Machine-learning estimates, not calculations

Compound	Theory	Remark	Work of separation [J/m²]
LaCuO₃(011̄2)/CaMnO₃(010) junction	ML-estimated r2SCAN+rVV10	this method failed a lab check: work of separation	3.74